Surrogate-model predictions

formula, space group, case, theory, result
4H-carborundum, P6_3mc, aluminum at the silicon position next to palladium at the silicon position (AlSi–PdSi), ML-predicted HSE, binding energy (positive if they attract) (Al_Si(-1) + Pd_Si(+1) → Al_Si–Pd_Si(0)) 0.48 eV
elemental silicon, -, substitutional fluorine next to a copper interstitial defect (F_Si–Cu_i), ML-predicted HSE, binding energy (positive if they attract) (F_Si(-1) + Cu_i(0) → F_Si–Cu_i(-1)) 1.67 eV